Calculated results with some random noise added

monoclinic HfO2, C on O's site next to interstitial H by approximate HSE06 → binding energy evaluated at the conduction band's bottom -0.28 eV